amorphous Al2O3/largely disordered LuTi interface, with 2 O/nm² at the interface
functional: ML-DFT-r2SCAN
remark: a learned potential made the glass; this method failed a lab check
effective work function: 3.3 eV

Al2IrO5 (space group P21/c)
functional: ML-optB86b-vdW
energy of formation: -2.3 eV/atom

orthorhombic Y4O4Se3 (space group Amm2, no. 38), (010) face
functional: ML-DFT-r2SCAN
surface energy: 1.0 J/m2

LiMo2N (space group Cmcm)
functional: ML-DFT-r2SCAN
energy of formation: -0.4 eV/atom